Note: every value here is a machine-learned estimate of the named method's result; none was calculated or measured. Some random noise has been added.

Method: ML-estimated HSE06; property: neutral-state binding energy; structure: Te at a site normally held by Si and S on the Si sublattice on neighbouring sites in silicon; value: 2.01 eV.
Q: What is the ML-estimated HSE06 defect-pair binding energy for Nb substituting for Si adjacent to substitutional Al in silicon (remark: all defects neutral)? A: 1.0 eV.
In the ML-estimated HSE06 description of the S_i defect with a single As atom replacing Si as its nearest neighbour in SiGe (F-43m), the neutral binding energy (referenced to the two isolated neutral defects, positive if pairing is favoured) is about 0.49 eV.
Turning to the first-neighbour pair formed by Hf on a host lattice site and the Y_Si substitutional defect in Si (Fd-3m) (remark: all defects neutral), the ML-estimated HSE06 pairwise binding energy amounts to 2.8 eV.
ML-estimated HSE06 predicts the total binding energy (neutral cluster relative to all its separate neutral parts, positive if bound) for the vacancy-dopant cluster As2Zn2V in germanium to be 5.4 eV.
Question: For Au occupying one Si site and one Cd atom in place of a host Ge atom on neighbouring sites in SiGe, ordered as zinc blende (the real alloy is random), what is the pair dissociation energy (energy needed to split the neutral pair into isolated neutral defects) in ML-estimated HSE06? Answer: about 1.1 eV.
We report the ML-estimated HSE06 pair binding strength (energy by which the neutral pair lies below its separate neutral constituents) for the 1NN complex of substitutional Zr on the Ge site with Zr at an interstitial site in SiGe as about 1.6 eV.
What does ML-estimated HSE06 give for the association energy (energy released on pairing, with all species neutral) of Co occupying one Si site in the first coordination shell of substitutional P on the Si site in Si? 1.46 eV.
Property: neutral complex binding energy; system: the nearest-neighbour configuration of a vacancy left by a missing Si atom and Ru substituting for Ge in SiGe (F-43m); ML-estimated HSE06 value: 1.81 eV.
Note that the ML-estimated HSE06 pair stabilization energy (energy saved by combining two neutral defects into a neutral complex) for a defect pair in Si (Fd-3m) with a substitutional P atom next to the Fe interstitial is 1.0 eV.
If you need the interstitial-to-cluster binding energy for an extra Ti atom between lattice sites added to a monovacancy with three Mg substituted in its first shell in Si (remark: all defects neutral), ML-estimated HSE06 gives about 2.28 eV.
In this work, the cumulative binding energy for a dopant-vacancy complex of composition Mg3BV in Ge (remark: all defects neutral) at the ML-estimated HSE06 level is 2.6 eV.
Here the neutral binding energy (referenced to the two isolated neutral defects, positive if pairing is favoured) for silicon containing an extra Zn atom between lattice sites and one Nb atom in an interstitial position as nearest neighbours is given by ML-estimated HSE06 as 1.4 eV.
Applied to a complex of one vacancy and three Se on adjoining lattice sites in silicon with an extra Mo atom between lattice sites attached (remark: all defects neutral), ML-estimated HSE06 gives the interstitial-to-cluster binding energy as 1.4 eV.
The ML-estimated HSE06 result for the complex binding energy (sum of the two neutral formation energies minus that of the neutral pair) of an extra Sc atom between lattice sites and interstitial Mn on neighbouring sites in SiGe (F-43m) is about 1.20 eV.
